ML estimates for known or invented materials (not first-principles results):

compound & functional & remark & conduction band offset of the second layer with respect to the first layer [eV] \\
\hline
Hg₀.₁₈₇₅Mg₀.₈₁₂₅S/AlP interface, coherently strained to (110)-oriented Si₀.₂₅Ge₀.₇₅ & ML-HSE06 + SOC & this method failed a lab check & 0.1 \\